Machine-learning estimates, not calculations

wurtzite gallium nitride, P–Re complex (P_N–Re_Ga) / ML-HSE06 / binding energy of the complex ((P_N-Re_Ga)[0] from P_N[0] + Re_Ga[0], positive = bound) 0.51 eV
monoclinic hafnium oxide, Cu–Mn complex (Cu_Hf–Mnᵢ) / ML-predicted HSE06 / binding energy of the complex ((Cu_Hf-Mnᵢ)[3-] from Cu_Hf[3-] + Mnᵢ[0], positive = bound) 1.11 eV
zinc-blende GaP in F-43m, interstitial F next to interstitial O / ML-HSE06 / binding energy of the complex (Fermi energy at the conduction band edge, positive = bound) 0.46 eV
θ-Al2O3 in C2/m, Cl on O's site next to interstitial H / estimated HSE06 / binding energy of the complex ((Cl_O-Hᵢ)[2+] from Cl_O[1+] + Hᵢ[1+], positive = bound) -0.2 eV
4H-SiC in P63mc, Li on C's site next to N on C's site / ML-predicted HSE06 (remark: shallow levels aren't counted) / (1+/0) charge transition level above the VBM 0.97 eV
diamond cubic silicon in Fd-3m, No. 227, Cu–Fe complex (Cuᵢ–Feᵢ) / ML-predicted HSE06 (remark: shallow levels aren't counted) / (2+/1+) charge transition level above the VBM 0.29 eV
monoclinic zirconia in P2₁/c, No. 14, Al–Cr complex (Al_Zr–Crᵢ) / estimated HSE06 / binding energy of the complex ((Al_Zr-Crᵢ)[0] from Al_Zr[1-] + Crᵢ[1+], positive = bound) 1 eV
c-indium oxide, Li–Zn complex (Li_In–Zn_In) / estimated HSE06 / binding energy of the complex (Fermi energy at mid-gap, positive = bound) 0.53 eV